Machine-learning estimates, not calculations

rock-salt MgO, interstitial Na adjacent to the Hf_Mg substitutional defect by surrogate HSE06 (remark: shallow levels aren't counted) => transition level for +3/+2 relative to the VBM 4.79 eV
α-Al2O3 [R-3c], interstitial Cu atom as a nearest neighbour of the Mn interstitial by ML-predicted HSE06 (remark: shallow levels aren't counted) => energy of the 0/-1 transition above the valence band top 7.52 eV
hexagonal La2O3 [P-3m1], Ca occupying one La site adjacent to La at an interstitial site by estimated HSE06 (remark: shallow levels aren't counted) => transition level above valence band (0/-1) 5.07 eV
monoclinic Ga2O3, Mn on Ga's site next to Zn on Ga's site by estimated HSE06 (remark: shallow levels aren't counted) => energy of the +3/+2 transition above the valence band top 0.03 eV
α-quartz GeO2 [P3121], nearest-neighbour pair of an extra Na atom between lattice sites and one F atom in an interstitial position by surrogate HSE06 (remark: shallow levels aren't counted) => ε(+1/0) above the valence band maximum 0.98 eV
HfZrO4 [Pc], nearest-neighbour pair of a vacancy on the Hf sublattice and a single Al atom replacing Zr, an ordered alloy by ML-predicted HSE06 (remark: shallow levels aren't counted) => position of the -1/-3 level above the VBM 1.89 eV
cubic BN, 1NN complex of the C-on-B substitution with substitutional La on the B site by surrogate HSE06 (remark: shallow levels aren't counted) => E(+2/+1) − E_VBM 0.29 eV
alpha-Ge, Ga_Ge-Zn_Ge complex by ML-predicted HSE06 (remark: shallow levels aren't counted) => transition level for -2/-3 relative to the VBM 0.5 eV
C-type Y2O3, one Ba atom in place of a host Y atom paired with substitutional Ca on the Y site at nearest-neighbour distance by ML-HSE06 (remark: shallow levels aren't counted) => E(-1/-2) − E_VBM 1.28 eV
α-BeO, Na_Be-Y_Be pair by ML-estimated HSE06 (remark: shallow levels aren't counted) => thermodynamic 0/-2 level above the valence band 8.6 eV
zinc-blende GaAs [F-43m], Ca on Ga's site next to a vacancy of As by estimated HSE06 (remark: shallow levels aren't counted) => transition level above valence band (+2/0) 0.23 eV
diamond, substitutional Ge on the C site directly beside an extra Li atom between lattice sites by ML-estimated HSE06 (remark: shallow levels aren't counted) => transition level above valence band (+1/0) 4.19 eV
monoclinic ZrO2, Ni atom at an interstitial site beside Se on the O site by ML-predicted HSE06 (remark: shallow levels aren't counted) => transition level above valence band (-1/-2) 5.04 eV
B4 ZnO, hafnium at a zinc site paired with substitutional tin on the zinc sublattice by surrogate HSE06 (remark: shallow levels aren't counted) => ε(+4/+3) referenced to the valence band edge 1.57 eV
monoclinic HfO2, O on Hf's site next to interstitial O by ML-predicted HSE06 (remark: shallow levels aren't counted) => thermodynamic charge transition level (+1/0) from the valence band 1.29 eV
anatase TiO2, Cu at an interstitial site with the Be interstitial as its nearest neighbour by ML-estimated HSE06 (remark: shallow levels aren't counted) => location of ε(+4/+3) above the valence band edge 1.79 eV
bixbyite In2O3, Ge_In substitutional defect as a nearest neighbour of the Fe interstitial by ML-estimated HSE06 (remark: shallow levels aren't counted) => transition level above valence band (+2/+1) 2.22 eV
α-quartz SiO2, Mg_Si substitutional defect in the first coordination shell of the Ba_Si substitutional defect by ML-predicted HSE06 (remark: shallow levels aren't counted) => transition level above valence band (-1/-2) 3.8 eV
4H-SiC, C on Si's site next to Zn on Si's site by ML-estimated HSE06 (remark: shallow levels aren't counted) => -1/-2 level, VBM-referenced 1.3 eV
tungstenite (WS2) [P63/mmc], C interstitial in the first coordination shell of As on the S sublattice by ML-HSE06 (remark: shallow levels aren't counted) => transition level above valence band (0/-1) 1.27 eV
zinc-blende AlAs [F-43m], Si at a site normally held by Al and the Ta-on-Al substitution on neighbouring sites by estimated HSE06 (remark: shallow levels aren't counted) => ε(+2/+1) above the valence band maximum 0.99 eV
alpha-SnO [P4/nmm], Na substituting for Sn paired with Li at a site normally held by Sn at nearest-neighbour distance by estimated HSE06 (remark: shallow levels aren't counted) => thermodynamic -1/-2 level above the valence band 0.28 eV
rutile SnO2, silver on the tin site next to carbon at an oxygen site by ML-HSE06 (remark: shallow levels aren't counted) => transition level above valence band (+1/-1) 2.31 eV
bulk 2H-WSe2, Mo on W's site next to Na on W's site by surrogate HSE06 (remark: shallow levels aren't counted) => transition level above valence band (+1/0) 0.03 eV
β-Si3N4, substitutional Ag on the Si sublattice paired with Nb replacing a Si atom by estimated HSE06 (remark: shallow levels aren't counted) => -1/-2 charge-state transition energy above the VBM 2.35 eV
hexagonal GaN, Ge_Ga-Be_i pair by surrogate HSE06 (remark: shallow levels aren't counted) => E(+3/+1) − E_VBM 2.68 eV
zinc-blende BAs, Na at a site normally held by B and Cl occupying one As site on neighbouring sites by surrogate HSE06 (remark: shallow levels aren't counted) => +1/0 level relative to the VBM 0.31 eV
hafnon (HfSiO4), one Y atom in place of a host Si atom and C occupying one O site side by side by ML-estimated HSE06 (remark: shallow levels aren't counted) => ε(+3/+1) − E_V 2.94 eV